ML-r2SCAN gives a CdSnSbAs(010) slab (Cc) a N adsorption energy (r2SCAN) of 1.60 eV. ML-RPBE predicts that the (110) surface of La6Al2C (Fm-3m) has a ΔE_N (RPBE) of -2.10 eV. ML-r²SCAN+rVV10 gives Bi(0001)/WSi-terminated W5Si3-structured W5Si3(110) (remark: this method failed a lab check) an ideal work of separation of 1.70 J/m2. ML-r2SCAN predicts that Zn in dilute solid solution in iridium (Fm-3m) has a heat of solution ΔH_sol from the pure element of -0.20 eV. ML-r2SCAN predicts that a Ti2Mo(001) slab (I4/mmm) has a surface energy σ of 1.51 J/m2. ML-r2SCAN predicts that Ti2InSnC (P3m1) has an incompressibility of 113 GPa. ML-r²SCAN+rVV10 gives a Ba6Sr3Te4Se8(001) slab (C2/m) an E_vac − E_VBM of 4.33 eV. ML-r2SCAN predicts that Sr in dilute solid solution in aluminum has a heat of solution ΔH_sol from the pure element of 1.71 eV. ML-r²SCAN+rVV10 predicts that monolayer MoTe2 on Ga(010) has a work per unit area to rigidly separate the interface of 0.64 J/m2. ML-HSE06 + spin-orbit coupling gives the In0.5Al0.5As/In0.625Ga0.375P heterojunction grown on GaAs(110) (remark: this method failed a lab check) a barrier height for electrons going from In0.5Al0.5As to In0.625Ga0.375P of 0.04 eV. ML-r2SCAN predicts that a CuZrS2(0001) slab (P3m1) has a N adsorption energy (r2SCAN) of 0.51 eV.